Surrogate-model predictions for known or invented materials

We ran ML-r2SCAN with HSE06's shift on amorphous Al44Ge26Se30 (remark: a learned potential made the glass; this method failed a lab check) and found that its predicted optical gap E_opt from Tauc extrapolation is 1.47 eV.

We ran ML-r2SCAN on amorphous Ge0.9Pb0.1O1.9 (remark: a learned potential made the glass) and found that its low-frequency dielectric constant is 7.12.

When Ag2SrGeTe4 in Pc (temperature: 300) is calculated with ML-r2SCAN, the isotropic average of the lattice thermal conductivity tensor at 300 K without isotopic disorder (phonon Boltzmann equation, r2SCAN meta-GGA) is 0.279 W/m·K.

When Al2RhSr in Cmcm, no. 63 is calculated with ML-r2SCAN, the predicted band gap E_g is 0.00 eV.

We ran ML-r2SCAN+rVV10 with HSE06 band edges on cubic Gd2O3 (110)/cubic GaAs (110) (remark: 4f levels left out) and found that its valence-band offset (Gd2O3 minus GaAs) is -3.00 eV.

When 1L ZrS3 contacted by Au (111) is calculated with ML-r2SCAN+rVV10 with HSE06 band edges (remark: this method failed a lab check), the n-type Schottky barrier is 0.16 eV.

We ran ML-r2SCAN on Au2Ga8CaNa4S2O14 in P-1, no. 2 and found that its shear modulus of elasticity is 35.4 GPa.

When amorphous Al2O3-La2O3-SiO2-Ta2O5 (27.6 mol% SiO2, 21.6 mol% La2O3 and 4.3 mol% Ta2O5, balance Al2O3) is calculated with an ML model of a learned potential, the specific mass is 4.16 g/cm3.

We ran ML-r2SCAN+rVV10 with HSE06 band edges on Rh (001)/corundum-type In2O3 (01−12) and found that its n-type Schottky barrier is 0.03 eV.

We ran ML-r2SCAN on the (110) surface of Pb3O2(OH)2·H2O in P4_2/nmc, no. 137 and found that its surface energy is 0.22 J m⁻².

We ran ML-HSE06 + SOC on the interface of In0.5625Ga0.4375As with InP on a (001) AlAs0.6875Sb0.3125 substrate (remark: this method failed a lab check) and found that its conduction-band offset (InP minus In0.5625Ga0.4375As) is 0.31 eV.

When V_Au in AuLaS2 in C2/m, no. 12 is calculated with ML-r2SCAN with HSE06 band edges (remark: further charges may be stable), the charge-state transition level (0/-1) referenced to the VBM is 0.27 eV.